Crystal, Space group, Case, Theory, Result
Ca3AlN3, P21/c, (010) surface, an ML model of the study of adsorption in HSE06 (starting from r2SCAN+rVV10's structures), adsorption energy E_ads of O at the HSE06 level 0.05 eV
LiU2Au2, Immm, (011) surface, an ML model of the study of adsorption in HSE06+D4 (starting from r2SCAN's structures), ΔE_ads of H (HSE06-D4) -0.58 eV